Estimates for ideal, clean interfaces

tetragonal Ir3Si (110) grown on monoclinic Ta2O5 (110) was studied in ML-r²SCAN+rVV10 (remark: this method failed a lab check: work of separation), where its ideal work of separation (W_sep) equals 1.58 J m⁻².
Within ML-r²SCAN+rVV10, δ-Ni2Si (001) grown on hexagonal Pd2Ge (11-21) is found to have an ideal work of separation (W_sep) of 3.01 J m⁻².
tetragonal TiAl3 (101) grown on monoclinic CoGe (110) was studied in ML-r²SCAN+rVV10, where its ideal work of separation (W_sep) equals 3.75 J m⁻².
fcc Pd (110) grown on orthorhombic Pd3B (001) was studied in ML-r²SCAN+rVV10, where its ideal work of separation (W_sep) equals 3.15 J m⁻².
Within ML-r²SCAN+rVV10, cubic TiC (100) grown on cubic ScAl3 (100) is found to have an ideal work of separation (W_sep) of 2.3 J m⁻².
P-3m1 Zr5Te6(11-20) on P4/mbm Hf3Si2(110) was studied in ML-r²SCAN+rVV10, where its ideal work of separation (W_sep) equals 2.76 J m⁻².
tetragonal BaTe3 (001) grown on trigonal La2O2S (01-11) was studied in ML-r²SCAN+rVV10, where its ideal work of separation (W_sep) equals 0.32 J m⁻².
Within ML-r²SCAN+rVV10, Pmmn Cu3Sn(021) on Fm-3m ThGe(100) is found to have an ideal work of separation (W_sep) of 2.11 J m⁻².
Within ML-r²SCAN+rVV10, fcc Co (100) grown on cubic GaAs (100) (remark: this method failed a lab check: work of separation) is found to have an ideal work of separation (W_sep) of 2.53 J m⁻².
hexagonal MoN (10-11) grown on hexagonal MoC (10-11) was studied in ML-r²SCAN+rVV10, where its ideal work of separation (W_sep) equals 5.65 J m⁻².
hexagonal AlB2 (0001) grown on orthorhombic Nb2C (201) was studied in ML-r²SCAN+rVV10, where its ideal work of separation (W_sep) equals 4.32 J m⁻².
Fm-3m Rh(110) on Cmc21 WP2(010) was studied in ML-r²SCAN+rVV10, where its ideal work of separation (W_sep) equals 3.68 J m⁻².
Pm-3m ErMg(110) on Pm-3m LiTl(100) was studied in ML-r²SCAN+rVV10, where its ideal work of separation (W_sep) equals 1.74 J m⁻².
Within ML-r²SCAN+rVV10, orthorhombic Ti6Ge5 (010) grown on tetragonal ZnGeP2 (110) (remark: this method failed a lab check: work of separation) is found to have an ideal work of separation (W_sep) of 1.79 J m⁻².
Within ML-r²SCAN+rVV10, Fm-3m GeTe(111) on Cmc21 Ag5SbS4(110) is found to have an ideal work of separation (W_sep) of 0.67 J m⁻².
Within ML-r²SCAN+rVV10, TaN (11-20) (P-62m) grown on cubic MgPd (100) is found to have an ideal work of separation (W_sep) of 2.61 J m⁻².
Within ML-r²SCAN+rVV10, Fm-3m NbC(100) on P-3m1 MgCl2(0001) (remark: this method failed a lab check: work of separation) is found to have an ideal work of separation (W_sep) of 0.42 J m⁻².
orthorhombic Ba2ZnAs2 (110) grown on monoclinic PbTi3O7 (001) was studied in ML-r²SCAN+rVV10, where its ideal work of separation (W_sep) equals 0.9 J m⁻².
monoclinic MoO2 (10-1) grown on hexagonal BaNiO3 (10-10) was studied in ML-r²SCAN+rVV10 (remark: this method failed a lab check: work of separation), where its ideal work of separation (W_sep) equals 0.56 J m⁻².
Within ML-r²SCAN+rVV10, α2-Ti3Al (0001) grown on monoclinic ZrTe3 (001) is found to have an ideal work of separation (W_sep) of 1.86 J m⁻².
Within ML-r²SCAN+rVV10, the interface between K (110) and KMgF3 (110) (remark: this method failed a lab check: a work of adhesion's change between two substrates) is found to have a separation work of 0.38 J m⁻².
trigonal Pr2O3 (0001) grown on rhombohedral SrCN2 (01-12) was studied in ML-r²SCAN+rVV10, where its ideal work of separation (W_sep) equals 0.93 J m⁻².
Within ML-r²SCAN+rVV10, the interface between Rh (001) and B-terminated MgB2 (10−14) (remark: this method has passed no lab check, and failed one on pairs that react) is found to have a separation work of 4.39 J m⁻².
trigonal SiO2 (01-11) grown on rock-salt LiI (110) was studied in ML-r²SCAN+rVV10, where its ideal work of separation (W_sep) equals 0.57 J m⁻².
Within ML-r²SCAN+rVV10, P63/mmc Sr(0001) on Pm-3m CoAl(110) is found to have an ideal work of separation (W_sep) of 2.1 J m⁻².
bcc Li (110) grown on hexagonal SrAgP (0001) was studied in ML-r²SCAN+rVV10 (remark: this method failed a lab check: work of separation), where its ideal work of separation (W_sep) equals 1.42 J m⁻².
Within ML-r²SCAN+rVV10, fcc Ni (110) grown on cubic YH2 (111) is found to have an ideal work of separation (W_sep) of 2.76 J m⁻².
hexagonal Zr (10-10) grown on A15 Nb3Te (100) was studied in ML-r²SCAN+rVV10, where its ideal work of separation (W_sep) equals 4.13 J m⁻².
Within ML-r²SCAN+rVV10, the interface between Fe (110) and TaSi2 (11−21) (remark: this method has passed no lab check, and failed one on pairs that react) is found to have a separation work of 4.14 J m⁻².
tetragonal TiGa3 (001) grown on tetragonal CoPt (100) was studied in ML-r²SCAN+rVV10, where its ideal work of separation (W_sep) equals 4.27 J m⁻².
Within ML-r²SCAN+rVV10, ε-Cu15Si4 (110) grown on trigonal Co2AlSi2 (11-20) is found to have an ideal work of separation (W_sep) of 3.12 J m⁻².
fluorite-type PrH2 (111) grown on hexagonal V2AlC (10-10) was studied in ML-r²SCAN+rVV10, where its ideal work of separation (W_sep) equals 1.37 J m⁻².